Estimated by a model fitted to DFT

With estimated r²SCAN+rVV10, we obtain for Pm-3m Pd3Sn(111) on F-43m ZnSe(110) (remark: this method failed a lab check: work of separation) a work per unit area to separate the interface into two free surfaces of 1 J m⁻².
With estimated r²SCAN+rVV10, we obtain for Fm-3m LaMg3(100) on P63/mmc Tc(10-10) a work per unit area to separate the interface into two free surfaces of 2.9 J m⁻².
With estimated r²SCAN+rVV10, we obtain for L10 NbIr(100) on top of orthorhombic BaH2(100) (remark: this method failed a lab check: work of separation) a work per unit area to separate the interface into two free surfaces of 2.5 J m⁻².
With estimated r²SCAN+rVV10, we obtain for Pb(001) deposited on Ti2N(110) (remark: this method has passed no lab check, and failed one on pairs that react) a reversible work per unit area to separate the interface into two free surfaces of 2.1 J m⁻².
Calculations on I-42d ZnSnSb2(101) on Pnma TlF3(010) with estimated r²SCAN+rVV10 yield a work per unit area to separate the interface into two free surfaces of 1.5 J m⁻².
Calculations on B2 ErMg(100) on top of tetragonal Ba4Sb2O(001) with estimated r²SCAN+rVV10 (remark: this method failed a lab check: work of separation) yield a work per unit area to separate the interface into two free surfaces of 1.1 J m⁻².
With estimated r²SCAN+rVV10, we obtain for TiSi2(001) (Fddd) on top of monoclinic Te2O5(100) (remark: this method failed a lab check: work of separation) a work per unit area to separate the interface into two free surfaces of 3 J m⁻².
Calculations on orthorhombic YSi(010) on top of rutile IrO2(100) with estimated r²SCAN+rVV10 yield a work per unit area to separate the interface into two free surfaces of 5 J m⁻².
Calculations on hexagonal LaZn5(11-21) on top of hexagonal Pt2Ge(10-11) with estimated r²SCAN+rVV10 yield a work per unit area to separate the interface into two free surfaces of 3.4 J m⁻².
Calculations on cubic TiC(100) on top of tetragonal TiSb2(101) with estimated r²SCAN+rVV10 yield a work per unit area to separate the interface into two free surfaces of 1.6 J m⁻².
Calculations on tetragonal GeO2(101) on top of hexagonal BN(0001) with estimated r²SCAN+rVV10 yield a work per unit area to separate the interface into two free surfaces of 0.4 J m⁻².
With estimated r²SCAN+rVV10, we obtain for palmierite-type Ba3V2O8(01-12) on top of perovskite CaSnO3(100) a work per unit area to separate the interface into two free surfaces of 1.2 J m⁻².